PaSr2Na3Se6 in C2/m, No. 12 by ML-r²SCAN+rVV10 -> hole mass 2.2 m0
Cd3SrBaSeS6 in R3m, No. 160 by ML-r²SCAN+rVV10 -> hole mass 1.4 m0
CaSb2F12 in P-1, No. 2 by ML-r²SCAN+rVV10 -> hole mass 29 m0
BaP2O4 in P2_1/c, No. 14 by ML-r²SCAN+rVV10 -> hole mass 2.6 m0